Surrogate-model predictions

Crystal	Symmetry	System	Functional	Result
orthorhombic HfO2 (hafnium oxide)	Pca21, no. 29	(Va_O–B_Hf) defect complex	surrogate HSE06	binding energy (positive if they attract) (B_Hf(-2) + v_O(-2) → B_Hf–v_O(-4)) 0.73 eV
4H-silicon carbide	-	(Co_i–F_C) defect complex	ML-estimated HSE06	binding energy (positive if they attract) (F_C(+2) + Co_i(+1) → F_C–Co_i(+3)) -0.17 eV